Surrogate-model predictions

Pbca ZnAs(100) on Immm K2PtS2(001); surrogate r²SCAN+rVV10; work of separation 0.4 J/m2
Im-3m Nb(110) on Fm-3m YB12(110); surrogate r²SCAN+rVV10; work of separation 4.8 J/m2
tantalum(110) deposited on scandium aluminate (100); surrogate r²SCAN+rVV10 (remark: this method failed a lab check: work of separation); work of separation 2.2 J/m2
zinc selenide (100) deposited on indium vanadate (011); surrogate r²SCAN+rVV10; work of separation 1.1 J/m2
niobium diantimonide (20-1) deposited on SnSb2Te4(0001); surrogate r²SCAN+rVV10 (remark: this method failed a lab check: work of separation); work of separation 0.4 J/m2
C49-structured titanium disilicide (111) with a CuAu(101) overlayer; surrogate r²SCAN+rVV10 (remark: this method has passed no lab check, and failed one on pairs that react); work of separation 2.4 J/m2
lead fluoride (111) deposited on scandium tantalate (010); surrogate r²SCAN+rVV10; work of separation 1 J/m2
Pnma PtGe(011) on I-4 ZnAl2Se4(100); surrogate r²SCAN+rVV10 (remark: this method failed a lab check: work of separation); work of separation 0.5 J/m2
I41/amd MoB(001) on P63/mcm Ti5Si3(10-10); surrogate r²SCAN+rVV10; work of separation 4.6 J/m2
Pm-3m TbHg(110) on Pnma Ca3SiO(001); surrogate r²SCAN+rVV10 (remark: this method failed a lab check: work of separation); work of separation 1.4 J/m2
aluminum(110) deposited on RbTmS2(10-14); surrogate r²SCAN+rVV10 (remark: this method failed a lab check: work of separation); work of separation 0.8 J/m2
Pm-3m NdCd(100) on R-3m Ca2PI(10-14); surrogate r²SCAN+rVV10 (remark: this method failed a lab check: work of separation); work of separation 0.9 J/m2
ferroelectric orthorhombic hafnium oxide (110) deposited on indium(I) iodide (010); surrogate r²SCAN+rVV10; work of separation 0.8 J/m2
sodium fluoride (100) deposited on copper tantalum selenide (110); surrogate r²SCAN+rVV10; work of separation 0.4 J/m2
LiPd(0001) deposited on nickel(100); surrogate r²SCAN+rVV10; work of separation 3.5 J/m2
niobium-germanium(111) deposited on Ba4As2O(001); surrogate r²SCAN+rVV10 (remark: this method failed a lab check: work of separation); work of separation 1.4 J/m2
NdGa2(0001) deposited on Cu3Sn(021); surrogate r²SCAN+rVV10; work of separation 2.4 J/m2
Cmcm YSi(111) on Pnma Pt2Ge3(100); surrogate r²SCAN+rVV10; work of separation 2.7 J/m2
strontium titanate (110) deposited on lead(II) oxide (100); surrogate r²SCAN+rVV10; work of separation 0.4 J/m2
Fm-3m Pd(110) on Ibam V6Si5(011); surrogate r²SCAN+rVV10; work of separation 4.4 J/m2
Sr3Ti2O7(001) deposited on neodymium aluminate (01-12); surrogate r²SCAN+rVV10; work of separation 1.4 J/m2
MgSe2(110) deposited on magnesium silicide (110); surrogate r²SCAN+rVV10; work of separation 1.5 J/m2
B-terminated titanium diboride (0001) with a cerium(111) overlayer; surrogate r²SCAN+rVV10 (remark: this method has passed no lab check, and failed one on pairs that react); work of separation 5 J/m2
Nb3S4(11-20) deposited on lanthanum tristannide (100); surrogate r²SCAN+rVV10; work of separation 1.2 J/m2
BaPd(010) deposited on magnesium stannide (110); surrogate r²SCAN+rVV10 (remark: this method failed a lab check: work of separation); work of separation 0.9 J/m2
P6/mmm LaZn5(11-21) on Cmc21 Si2N2O(110); surrogate r²SCAN+rVV10 (remark: this method failed a lab check: work of separation); work of separation 2.2 J/m2
thorium(100) deposited on cubic gallium nitride (100); surrogate r²SCAN+rVV10 (remark: this method failed a lab check: work of separation); work of separation 4.8 J/m2
KYS2(0001) deposited on germanium(111); surrogate r²SCAN+rVV10; work of separation 0.3 J/m2
barium nickelate (10-10) deposited on ZnPdF6(01-12); surrogate r²SCAN+rVV10; work of separation 1.1 J/m2
barium aluminate (0001) deposited on nickel titanate (0001); surrogate r²SCAN+rVV10; work of separation 3.5 J/m2
palladium monosilicide (101) deposited on Ag2BaSnSe4(010); surrogate r²SCAN+rVV10 (remark: this method failed a lab check: work of separation); work of separation 1.1 J/m2
AlTi4N3(0001) deposited on hafnium pentatelluride (010); surrogate r²SCAN+rVV10; work of separation 2.1 J/m2